Estimates for ideal, clean interfaces

P213 FeSi(100) on P-3m1 ZrS2(0001) | surrogate r2SCAN+rVV10 | W_sep: 1.09 J/m2
cubic RbCl(100)/trigonal Er₂O₂Se(0001) | surrogate r2SCAN+rVV10 | W_sep: 0.27 J/m2
Fd-3m NdMg2(110) on Im-3m W(110) | surrogate r2SCAN+rVV10 | W_sep: 3.13 J/m2
Ni(111) on LaAlO3(10−10) (rhombohedral perovskite structure) | surrogate r2SCAN+rVV10 (remark: this method failed a lab check: a work of adhesion's change between two substrates) | W_sep: 1.34 J/m2
tetragonal MgSiAs₂(100)/tetragonal CuGaS₂(101) | surrogate r2SCAN+rVV10 | W_sep: 0.95 J/m2
β-MoTe₂(001)/rhombohedral MgTiO₃(01-12) | surrogate r2SCAN+rVV10 (remark: this method failed a lab check: work of separation) | W_sep: 0.34 J/m2
monoclinic Ta₂O₅(100)/stannite Cu₂CdSnTe₄(101) | surrogate r2SCAN+rVV10 | W_sep: 0.45 J/m2
α-W(100)/rhombohedral Ti₅Al₂C₃(0001) | surrogate r2SCAN+rVV10 | W_sep: 4.65 J/m2